Machine-learning estimates, not calculations

estimated r2SCAN+rVV10 predicts that P4/nmm BiOF(001) on C2/c BiVO4(010) has a work of separation of 0.66 J/m².